{"compound": "orthorhombic Nb12Zr6K3O22", "space_group": "Pca21", "system": "niobium–oxygen anti-site defect pair, charge: 0", "method": "ML-r²SCAN", "energy required to interchange two atoms on nearby lattice sites [eV]": 5.68}